Compound; Space group; Case; Functional; Remark; Acceptor level (0/-) above Ev [eV]
cubic ordered Cd0.75Zn0.25S; P-43m; N dopant on a S site (N_S); ML-r2SCAN with HSE06 band edges; further charges may be stable; 0.64
triclinic Li4Mo5O17; P-1; Eu dopant on a Li site (Eu_Li); ML-r2SCAN with HSE06 band edges; further charges may be stable; 4.19
tetragonal Nb2Rh2GaBi; I-42d; Rh antisite on the Bi site (Rh_Bi); ML-r2SCAN+rVV10 with HSE06 band edges; further charges may be stable; 0.43
monoclinic GeSe2 (germanium(IV) selenide); P2_1/c; Al dopant on a Ge site (Al_Ge); ML-r2SCAN+rVV10 with HSE06 band edges; further charges may be stable; 0.64